Neural-network predictions for materials that may not exist.

1. amorphous S0.51Sb0.49: ML-r²SCAN+D3 (remark: a learned potential made the glass) formation energy -0.17 eV/atom
2. amorphous Y46Sc41Si10Ti3 oxide: ML-r2SCAN (remark: a learned potential made the glass) formation energy -3.47 eV/atom
3. amorphous silicon magnesium oxynitride (Si0.77Mg0.23O1.446N0.216): ML-r2SCAN (remark: a learned potential made the glass) formation energy -2.63 eV/atom
4. amorphous Se37S63: ML-r²SCAN+D3 (remark: a learned potential made the glass) formation energy 0.06 eV/atom